Estimates, from a fitted model

ML-estimated band gap [eV]
Na$_{0.02}$Cs$_{0.98}$Lu$_7$O$_{11}$ 5.27
Cs3VO4 4.05
LaRbGeS$_4$ 3.44
NaCaAs (space group P63mc) 1.57
Zn$_4$Mn$_5$KSe$_{12}$ 1.50
Ba6Al4Ga13.2B0.8O33 4.73
As$_{0.16}$Fe$_{0.16}$Ti$_2$S$_4$ 0.35
Cs$_2$CuF$_4$H$_4$O$_2$ 3.49
B$_{0.45}$In$_{0.55}$As 0.86
K2Cd(SO3)2 5.28
NbScIn2SeO10 3.85
Ba$_{0.94}$Sr$_{0.06}$Li$_2$SnS$_4$ 3.09
Ba2MgBi2B2O9 3.36
Cr$_3$F$_8$ 3.40
Ga$_{0.1}$Sn$_{0.9}$Te 0.26
Zn$_{0.91}$Ca$_{0.09}$O (space group No. 186) 3.33